Estimates for ideal, clean interfaces

Task: estimate the ML-estimated r²SCAN+rVV10 result for K (100) [Im3̄m] deposited on CoGe (100) [C2/m].
Answer: work of separation 1.3 J/m²

Task: estimate the ML-estimated r²SCAN+rVV10 result for Pt (110) [Fm3̄m] deposited on KNbO₃ (100) [Amm2] (remark: this method failed a lab check: work of separation).
Answer: work of separation 0.7 J/m²

Task: estimate the ML-estimated r²SCAN+rVV10 result for Gd₂BiO₂ (001) [I4/mmm] deposited on HfO₂ (001) [P4₂/nmc] (remark: this method failed a lab check: work of separation).
Answer: work of separation 1.9 J/m²

Task: estimate the ML-estimated r²SCAN+rVV10 result for Co₂AlSi₂ (0001) [P3̄m1] deposited on Pd₃Te₂ (110) [Cmcm].
Answer: work of separation 2.6 J/m²

Q: What does ML-estimated r²SCAN+rVV10 give for I-42m Cu2CdSiTe4(001) on F-43m CdS(100)?
A: The work of separation is 1.2 J/m².

Task: estimate the ML-estimated r²SCAN+rVV10 result for Fm-3m PrH2(110) on P4/nmm BaZrN2(001) (remark: this method failed a lab check: work of separation).
Answer: work of separation 0.8 J/m²

Task: estimate the ML-estimated r²SCAN+rVV10 result for YGe (010) [Cmcm] deposited on VB (111) [Cmcm].
Answer: work of separation 3 J/m²

Q: What does ML-estimated r²SCAN+rVV10 give for Pm-3n Mo3Ga(110) on P63/mmc RhTe(10-10)?
A: The work of separation is 3.1 J/m².

Task: estimate the ML-estimated r²SCAN+rVV10 result for AlNbO₄ (201̄) [C2/m] deposited on Hf₂N₂S (011̄1) [P3̄m1].
Answer: work of separation 1.2 J/m²

Task: estimate the ML-estimated r²SCAN+rVV10 result for Pm-3m Cu3Au(100) on P6/mmm SrPd5(10-10).
Answer: work of separation 3.4 J/m²

Task: estimate the ML-estimated r²SCAN+rVV10 result for the Sr (001)/rock salt-type BaO (110) interface (remark: this method failed a lab check: a work of adhesion's change between two substrates).
Answer: work of separation 0.9 J/m²

Q: What does ML-estimated r²SCAN+rVV10 give for SrCaGe (001) [Pnma] deposited on Tm₂O₂S (0001) [P3̄m1]?
A: The work of separation is 1.1 J/m².